Estimates, from a fitted model

Columns: ML-estimated Debye temperature [K]; ML-estimated formation enthalpy [eV per atom]; ML-estimated bulk modulus [GPa]; ML-estimated volume per atom [Å³/atom]; ML-estimated melting point [K]
EuRuPb2: 160 -0.33 60 24.7 1193
YSe$_2$P$_{0.7}$Si$_{1.3}$ (I4/mmm): 260 -1.16 38.4 23.7 1498
LuAg: 214 -0.28 82 22.1 1538
In$_{0.8827}$Ga$_{0.0273}$Se$_2$ (Pa$\bar{3}$): 180 -0.48 30.1 27.0 1002
Ag3 P1 Tb1: 229 -0.54 87 18.96 1358
B3 Ni1 Sr1 (I4mm): 560 -0.36 119 12.09 1724
C1 Co6 Nb6: 411 -0.26 244 13.52 1695
Ag1 Pt1 Sr1 (P6$_3$/mmc): 203 -0.53 80 22.4 1411
Ni2 O3 Rb2: 224 -1.33 38.1 19.28 1262
O12 Sc5 Y3: 617 -3.95 173 12.38 2485
Al1 Hf1 N2 (Fm$\bar{3}$m): 573 -1.73 245 10.27 2827
SrCo0.19Ni1.81As2: 246 -0.68 63 18.39 1395
Ni1.77Mn1.23Sn: 293 -0.30 121 14.32 1345
K2InAs2: 189 -0.53 22.9 31.9 1009
Cu0.95Ge0.05: 342 0.00 142 11.81 1213
As3 S13 Sb3 Tl2: 179 -0.24 19.8 25.1 712
PbPSe$_{0.6}$S$_{2.4}$: 184 -0.46 33.8 23.5 1020
La1 P1 Pd3: 226 -1.01 118 17.81 1494
Ga3AgTe5: 194 -0.40 37.5 30.1 1030
Sm$_{0.95}$Y$_{0.05}$Cr$_2$B$_6$: 820 -0.57 217 9.34 2588
Y2Se3: 246 -2.14 55 27.8 1883
Nb$_{0.9}$W$_{0.1}$: 267 -0.03 183 17.83 2563
Rh1 Sc1 Zn1: 311 -0.74 127 16.37 1453
Sn$_{0.94}$Ge$_{0.06}$: 204 -0.02 49.6 29.4 504
YbZn$_2$Sb$_{1.2}$P$_{0.8}$: 230 -0.66 59 22.8 1285
O$_{0.08}$N$_{0.92}$: 160 0.54 6.0 15.12 146
Cu$_{0.2}$Ag$_{0.8}$: 240 0.03 110 16.03 1144
CaCe2Te4: 185 -1.75 41.7 33.5 1641
AgDyTe2: 179 -1.02 45.0 29.1 1365
As2 Nb1 Zn2: 308 -0.43 94 18.17 1389
Bi1 Co2: 225 0.19 123 15.15 1113
B1 N1 O1: 484 -1.22 26.3 11.44 629